Surrogate-model predictions

Task: estimate the ML-estimated HSE06 result for Ba on Al's site next to Sb on Al's site in wurtzite AlN (P63mc).
Answer: charge-conserving binding energy for Ba_Al(0) + Sb_Al(+2) → Ba_Al–Sb_Al(+2) 0.39 eV

Q: What does ML-estimated HSE06 give for Li on Ga's site next to interstitial N in β-Ga2O3?
A: The complex binding energy for total charge 0 is 2.51 eV.